Predictions of a model fitted to DFT.

Calculations on Im-3m Li(110) on F-43m LiAlGe(110) with ML-r2SCAN+rVV10 with HSE06 band edges (remark: this method failed a lab check) yield an electron barrier of 0.10 eV.
Calculations on CaZrNi2Au5 in R-3m, No. 166 with ML-r²SCAN yield an estimated band gap of 0.00 eV.
With ML-r2SCAN+rVV10 with HSE06 band edges, we obtain for orthorhombic La2TiO5(100) on trigonal Mg3Nb6O11(01-12) a valence offset (film less substrate) of -3.59 eV.
With ML-RPBE, we obtain for the (010) surface plane of TaVO5 in Fmm2, No. 42 an adsorption energy of H by RPBE of -0.51 eV.
With ML-RPBE, we obtain for the (10-11) surface of Rh2FeSi4 in R-3m an adsorption energy of H by RPBE of -0.32 eV.
Calculations on Cu6Sn5O16 in P-1, No. 2 with ML-r2SCAN+rVV10 yield an estimated band gap of 0.91 eV.
Calculations on a neutral indium monovacancy (V_In) in Y3InAs4 in P-43m, No. 215 (In-rich limit) with ML-r²SCAN yield a defect formation energy of 3.29 eV.
Calculations on Ag3AuRh4O12 in R3, No. 146 with ML-r²SCAN yield an estimated band gap of 0.00 eV.
With ML-r2SCAN+rVV10, we obtain for the (100) surface plane of MgS in Fm-3m, No. 225 an ionization potential of 5.75 eV.
With an ML model of the study of adsorption in HSE06+D4 (starting from r2SCAN's structures), we obtain for the (102) surface of MoGe2 in Pnma an adsorption energy of OH by HSE06+D4 of -0.56 eV.
With ML-DD-RSH-CAM, we obtain for substitutional aluminum on the tellurium site (Al_Te) in Cs2Te3 in Cmc21, No. 36 (remark: further charges may be stable) a transition level above valence band (0/-1) of 1.35 eV.
Calculations on SrZr0.5Ti0.5O3/Sr0.5Pb0.5SnO3 on BaTiO3(001) with an ML model of a dielectric-dependent hybrid+SOC (remark: this method failed a lab check) yield a hole barrier from the first layer into the second of -0.69 eV.
Calculations on the PdBi2/MoSe2 monolayer junction with ML-r2SCAN+rVV10 with HSE06 band edges (remark: this method failed a lab check) yield an electron barrier of 0.39 eV.
With ML-r²SCAN, we obtain for Li5NiN2 in P-3m1 an energy of formation of -0.40 eV per atom.
Calculations on SrPtAs in P1, No. 1 with ML-r²SCAN yield a shear modulus of 33.0 GPa.
Calculations on Pr2Y3Ta3Ti2B5 in R3m, No. 160 with ML-r²SCAN yield a bulk modulus of 90 GPa.
With an ML model of a dielectric-dependent hybrid+SOC, we obtain for the β-(InxGa1−x)2O3 (x = 0.125)/β-AlInxGa1−xO3 (x = 0.5) interface grown on β-Al0.25Ga1.75O3(001) (remark: this method failed a lab check) an electron barrier from the first layer into the second of 0.27 eV.
With ML-r2SCAN+U on a learned potential's paths, we obtain for Zn migration by the vacancy mechanism in ZnSb2O4 in P42/mbc (charge: 2, path: the easiest) a migration barrier of 0.91 eV.
With ML-r2SCAN+rVV10, we obtain for the VTe2/α-In2Se3 monolayer (tetrahedral In down) junction a unrelaxed work of separation of 0.24 J/m².
Calculations on P63/mmc AgAlO2(10-10) on Cmcm Ta3N5(001) with ML-r2SCAN+rVV10 (remark: this method failed a lab check) yield a work of separation of 1.20 J/m².
With ML-r²SCAN, we obtain for CaZrPt in P4/nmm, No. 129 a bulk modulus of 75 GPa.
Calculations on CaB2C16 in Cm with ML-r²SCAN yield an energy of formation of -0.09 eV per atom.
With ML-r2SCAN with HSE06 band edges, we obtain for Pt3Si on Ga2AsP(001) (remark: this method failed a lab check) an electron barrier of 1.16 eV.
With ML-r2SCAN+rVV10, we obtain for Fd-3m Si(110) on Fm-3m DyH2(111) (remark: this method failed a lab check) a work of separation of 2.19 J/m².